Machine-learning estimates, not calculations

ML-predicted hybrid DFT (HSE06) predicts that Cl on O's site next to Hf on Zr's site in monoclinic ZrO2 (P21/c) has an E_bind (isolated defects minus complex) for (Cl_O–Hf_Zr) (q = +3) formed from Cl_O (q = +3) + Hf_Zr (q = 0) of -0.04 eV.
estimated hybrid DFT (HSE06) predicts that the Be_C–Sc_Si pair in 3C-silicon carbide (F-43m) has an E_bind (isolated defects minus complex) for (Be_C–Sc_Si) (q = -1) formed from Be_C (q = 0) + Sc_Si (q = -1) of 1.13 eV.
ML-hybrid DFT (HSE06) gives the Li_Mg–Zn_Mg pair in MgO (magnesia) an E_bind (isolated defects minus complex) for Fermi energy at the valence band edge of 0.45 eV.
ML-estimated hybrid DFT (HSE06) predicts that the As_N–Hf_Ga pair in GaN (gallium(III) nitride) has an E_bind (isolated defects minus complex) for (As_N–Hf_Ga) (q = +2) formed from As_N (q = +1) + Hf_Ga (q = +1) of -0.53 eV.
ML-predicted hybrid DFT (HSE06) gives the Mo_In–Se_O pair in bixbyite indium sesquioxide an E_bind (isolated defects minus complex) for neutral pair from neutral constituents of 0.36 eV.
ML-hybrid DFT (HSE06) predicts that the Mg_Al–Zn_Al pair in rhombohedral lanthanum aluminum oxide has an E_bind (isolated defects minus complex) for Fermi energy at the valence band edge of 0.15 eV.
ML-estimated hybrid DFT (HSE06) gives the Li_B–Nb_B pair in h-boron nitride (P63/mmc) an E_bind (isolated defects minus complex) for neutral pair from neutral constituents of 4.56 eV.
ML-estimated hybrid DFT (HSE06) gives interstitial K next to interstitial N in HfO2 (Pca21) an E_bind (isolated defects minus complex) for neutral pair from neutral constituents of 3.61 eV.